# Approximate values from a learned model (not first-principles results)

La3Mg4In4 (Immm) / ML-DFT (r2SCAN) / estimated E_gap: 0.00 eV